Output of a DFT surrogate (not calculations).

| crystal | theory | remark | electron barrier from the first layer into the second [eV] |
|---|---|---|---|
| interface of La0.5Bi0.5Ga0.75In0.25O3 with La0.5Y0.5ScO3, (001) orientation, at the in-plane lattice constant of Ba0.5Sr0.5TiO3 | an ML model of a dielectric-dependent hybrid + SOC | this method failed a lab check | 1.66 |